Q: What does ML-RPBE give for the (011) surface of SeCuZn5 (Pnma)?
A: The E_ads(O) from RPBE is 0.40 eV.

Q: What does ML-HSE06 give for Se_{P} in ordered Ba2.25Sr0.75SbP (C2/c) (remark: further charges may be stable)?
A: The (+/0) level relative to the valence band maximum is 1.36 eV.

Q: What does ML-r2SCAN+rVV10 give for Al9In2Sb8AsP2 (Pmm2) (at 300 K)?
A: The lattice contribution to thermal conductivity in the isotopically pure limit is 16.8 W m⁻¹ K⁻¹.

Q: What does ML-r2SCAN with HSE06 band edges give for Si_{P} in iron diphosphide (Pnnm) (remark: further charges may be stable)?
A: The (0/−) level relative to the valence band maximum is 0.70 eV.

Q: What does ML-r2SCAN give for aluminum containing dissolved carbon at 900 kelvin?
A: The ΔG_seg at grain boundaries is -0.45 eV.

Q: What does ML-r2SCAN give for v_{Sc}⁰ in LaSc2 (Fd-3m) (Sc-rich)?
A: The ΔE_f is 1.44 eV.

Q: What does ML-DD-RSH-CAM give for Ga_{S} in zirconium trisulfide (P21/m) (remark: further charges may be stable)?
A: The (+/0) level relative to the valence band maximum is 1.59 eV.

Task: estimate the ML-r2SCAN+U+rVV10 result for the (011) surface of Ca3Ta4CrF29 (P-1).
Answer: surface energy σ 0.32 J/m^2